Calculated results with some random noise added

A nearest-neighbor pair of W on the In site and a Mg atom occupying a Zn site in InGaZnO4 (space group P2/m) (an ordered alloy) was studied in approximate HSE06, where its binding energy when E_F lies at the conduction band's bottom equals -0.05 eV.